Machine-learning estimates for possibly hypothetical materials.

Formula	Symmetry	Method	Luminous transmittance of a 10 nm thick film [%]
orthorhombic CuCa2AsP	Pmmn	ML-r²SCAN+rVV10	56
orthorhombic Al2GaIn8	Immm	ML-DFT (r2SCAN)	12
triclinic IrNi5Nb4	P-1	ML-DFT (r2SCAN)	15
tetragonal Pd5NiMg2Y5	P4/mmm	ML-DFT (r2SCAN)	36
monoclinic Er2AgTe2	C2/m	ML-DFT (r2SCAN)	52
trigonal Cu8Ga7VPr4	P31m	ML-DFT (r2SCAN)	28
orthorhombic Bi3Sc4I	Cmmm	ML-r²SCAN+rVV10	33
tetragonal Sn2NiCl	P4/mmm	ML-r²SCAN+rVV10	23